Surrogate-model predictions

Q: What does ML-r2SCAN+rVV10 give for P42/mnm Ti2N(111)/R-3m NaInSe2(10-14) (remark: this method failed a lab check: work of separation)?
A: The work of separation is 2.13 J/m².

Q: What does ML-r2SCAN+rVV10 give for Fm-3m ScSe(100)/Fm-3m Cu(110)?
A: The work of separation is 1.55 J/m².

Task: estimate the ML-r2SCAN+rVV10 result for P63/mmc Sr(0001)/I4/mmm Ba2PbO4(001) (remark: this method failed a lab check: work of separation).
Answer: work of separation 1.96 J/m²

Q: What does ML-r2SCAN+rVV10 give for P63/mmc Hf(0001)/P4/nmm LaSF(001) (remark: this method failed a lab check: work of separation)?
A: The work of separation is 2.08 J/m².

Task: estimate the ML-r2SCAN+rVV10 result for P-3m1 Sc2C(0001) on Fm-3m Mg2Ge(111) (remark: this method failed a lab check: work of separation).
Answer: work of separation 1.42 J/m²

Task: estimate the ML-r2SCAN+rVV10 result for P-3m1 PtS2(0001)/P63/mmc MoS2(0001).
Answer: work of separation 0.28 J/m²

Task: estimate the ML-r2SCAN+rVV10 result for P63mc ZnO(11-20)/P63/mmc WSe2(0001).
Answer: work of separation 0.44 J/m²

Task: estimate the ML-r2SCAN+rVV10 result for I4/mmm ZrH2(101)/Pm-3m YAg(100).
Answer: work of separation 2.12 J/m²